Surrogate-model predictions

[ML-estimated HSE06] Al2O3, interstitially diffusing Ag in the 0 charge state, θ-phase: migration barrier = 0.17 eV
[ML-estimated HSE06] C (Fd-3m), B_C-Si_C complex: charge-neutral pair binding energy = 0.29 eV
[ML-predicted HSE06] 4H-SiC (P63mc), single Al atom replacing Si immediately neighbouring F occupying one Si site: binding energy when E_F lies at the valence band's top = 1.36 eV
[ML-HSE06] monoclinic ZrO2 (P21/c), nearest-neighbour configuration of the Si-on-Zr substitution and interstitial N (remark: shallow levels aren't counted): ε(-1/-2) − E_V = 3.67 eV
[estimated HSE06] HfZrO4 (Pc), Y_Hf-F_i pair, an ordered alloy (remark: shallow levels aren't counted): thermodynamic charge transition level (-1/-2) from the valence band = 1.36 eV
[ML-HSE06] GaN (P63mc), Li_Ga-V_Ga pair in charge state -5, wurtzite: activation energy for migration = 1.96 eV
[ML-HSE06] h-BN (P63/mmc), Ga_N-Si_B pair (remark: shallow levels aren't counted): transition level above valence band (+2/+1) = 1.08 eV
[ML-predicted r2SCAN] MoS2 (P63/mmc), diffusing Al interstitials with charge +3, bulk 2H: migration enthalpy = 1.17 eV
[ML-predicted HSE06] low quartz (SiO2), complex of Ag at a Si site and a missing O atom: binding energy (attraction positive) for Ag_Si(-2) + v_O(0) → Ag_Si–v_O(-2) = 3.34 eV
[ML-estimated HSE06] wurtzite ZnO, interstitial Cu atom and C at an interstitial site on neighbouring sites: binding energy (positive if they attract) (between neutral defects) = 0.61 eV
[ML-predicted r2SCAN] rutile TiO2, Ta(Ti) diffusing via V(Ti), q = -3: long-range migration barrier = 2.45 eV
[ML-HSE06] hexagonal La2O3, Ba occupying one La site immediately neighbouring Na on the La sublattice (remark: shallow levels aren't counted): -1/-3 level below the conduction band minimum = 3.92 eV